Output of a DFT surrogate for possibly hypothetical materials (not simulated directly)

With ML-r2SCAN meta-GGA, we obtain for BeAl2Sn2H6C10N12 (P21) an elastic shear modulus of 8.9 GPa. Calculations on a-As–Se–S (33 at.% As, 15 at.% Se and 52 at.% S) with ML-r²SCAN+D3 (remark: a learned potential made the glass) yield a predicted energy gap excluding band tails of 1.97 eV. Calculations on a (0001)-oriented surface of Li2AuNiIn (R3m, #160) with ML-RPBE yield an energy of oxygen adsorption with the revised Perdew–Burke–Ernzerhof (RPBE) functional of -0.35 eV. Calculations on a cubic Ca3SnO(110)/cubic SiGe(110) junction with ML-r²SCAN+rVV10 with HSE06 band edges yield a VBM of Ca3SnO relative to SiGe of 0.43 eV. Calculations on La8PbGe5 (I-4) with ML-r2SCAN meta-GGA yield a room-temperature resistivity of 234 uOhm cm. Calculations on a film of ScB2 on ZnO(10-10) with ML-r2SCAN meta-GGA yield an interfacial energy per unit area (γ_int) of -1.93 J/m². With ML-HSE06 hybrid DFT, we obtain for MnWN2 (P63/mmc, #194) a hole effective mass mh* of 0.71 m_0. Calculations on the Os(0001)–tetragonal zirconia-type ZrO2(101) interface with ML-r²SCAN+rVV10 with HSE06 band edges yield an electron injection barrier of 2.18 eV. Calculations on the (001) surface of CaPtO3 (Pnma) with an ML model of the study of adsorption in HSE06+D4 (starting from r²SCAN's structures) yield a ΔE_ads of F (HSE06-D4) of -0.09 eV. Calculations on 1L-WSi2N4/Au(111) with ML-r²SCAN+rVV10 yield an unrelaxed work of adhesion of 0.49 J/m². Calculations on a neutral S vacancy in CaTm2S4 (Pnma) (S-rich) with ML-r2SCAN meta-GGA yield an energy of formation of 4.68 eV. With ML-r²SCAN+rVV10 with HSE06 band edges, we obtain for a bcc Mo(110)/orthorhombic PdSe2(001) stack (remark: this method failed a lab check) an electron injection barrier of 0.41 eV. Calculations on Cs3MnF7 (P4/mbm, #127) with ML-r²SCAN+U and HSE06 yield a high-frequency dielectric constant of 2.37. With ML-r²SCAN+rVV10, we obtain for 1L-arsenene/Ag(111) an unrelaxed work of adhesion of 0.83 J/m². Calculations on the Cu(001)–Ca-ended CaTiO3(010) interface with ML-r²SCAN+rVV10 with HSE06 band edges yield an electron injection barrier of 0.96 eV. With ML-r²SCAN+rVV10 with HSE06 band edges, we obtain for the Ag(111)–BeAl2O4(100) interface an electron injection barrier of 5.42 eV. Calculations on TiAu2 (I4/mmm, #139) with ML-r2SCAN meta-GGA yield a bulk elastic modulus of 165 GPa. Calculations on In2SnF6 (P63mc, #186) with ML-r2SCAN meta-GGA yield a hole effective mass mh* of 3.13 m_0. Calculations on GeF2 (P212121, #19) with ML-HSE06 hybrid DFT yield a high-frequency dielectric constant of 2.87. Calculations on the Pt–Si antisite pair in PtSi (Amm2, #38) (charge: 0) with ML-r2SCAN meta-GGA yield a ΔE for site exchange of a nearby atom pair of 2.23 eV. With ML-r2SCAN meta-GGA, we obtain for Li2ZnSe2 (Ibam) a hole effective mass mh* of 0.93 m_0. Calculations on CaRh2Ge2 (I4/mmm) with ML-r2SCAN meta-GGA yield a Drude plasma energy ħΩ_p of 4.25 eV. Calculations on CsSrAlGe5O12 (R3m, #160) with ML-r2SCAN meta-GGA yield an electron effective mass m* of 0.82 m_0. With ML-r²SCAN+rVV10 with HSE06 band edges, we obtain for the TiN(001)–YF3(010) interface an electron injection barrier of 2.26 eV.